Machine-learning estimates, not calculations

2H-aluminum nitride, Li interstitial defect complexed with Sn substituting for Al (Li_i–Sn_Al) by ML-predicted HSE06 hybrid DFT (remark: shallow levels aren't counted) => transition level above valence band (+2/0) 3.71 eV
polar orthorhombic hafnia in Pca21, Fe interstitial defect complexed with Al substituting for Hf (Fe_i–Al_Hf) by ML-predicted HSE06 hybrid DFT => binding energy (positive if they attract) (Al_Hf(0) + Fe_i(+3) → Al_Hf–Fe_i(+3)) 1.75 eV